Formula; Space group; Case; Theory; Result
Y₄Mg₁₅Sc₂Al₂In; P4₂/mmc; -; ML-r²SCAN; C11 87 GPa
Ti₁₂Fe₅Co₂Sn₁₂ intermetallic; I4/m; (110)-oriented surface; ML-r²SCAN; directionally averaged tensile surface stress 1.70 N/m
Zr₃O₃P₂; R3; -; ML-r²SCAN; universal anisotropy index A^U 0.32
HfIn₂ intermetallic; Cmmm; -; ML-r²SCAN; reflectance at 650 nm 56.6 %